Predictions of a model fitted to DFT (not calculations).

Q: What does ML-r²SCAN give for the (101) surface plane of MoCu (space group Cmmm, orthorhombic)?
A: The electron work function is 4.61 eV.

Q: What does ML-r²SCAN give for the (150) surface of Ba3Pd4In4 (space group Immm)?
A: The electron work function is 2.95 eV.

Task: estimate the ML-r²SCAN result for the (010) surface of Mn15Cr4Se5 (space group Cmm2).
Answer: electron work function 4.09 eV

Q: What does ML-r²SCAN give for the (001) surface plane of Hf₃Y₂Ge₄ (space group P2₁/c, monoclinic)?
A: The electron work function is 3.44 eV.